formula & space group & case & functional & remark & result \\
\hline
LiYW$_{3}$O$_{8}$ & P3m1 & Li on the Y site (LiY), at the allowed chemical potentials that minimize its formation energy & ML-r2SCAN with HSE06 band edges & further charges may be stable & formation energy with Fermi level in mid gap 1.18 eV \\
B5H5AgPN5O4 & P-1 & - & ML-r2SCAN+rVV10 & - & formation energy -1.23 eV per atom \\